crystal & symmetry & case & functional & remark & (0/−1) CTL above the VBM [eV] \\
\hline
Ho$_{4}$GaSbS$_{9}$ & Aea2, orthorhombic & P substitutional on Ga & ML-r2SCAN+rVV10 with HSE06 band edges & further charges may be stable; 4f levels left out & 2.45 \\
BaHf(VO$_{4}$)$_{2}$ & C2/m, monoclinic & K substitutional on Ba & ML-HSE06 & further charges may be stable & 0.61 \\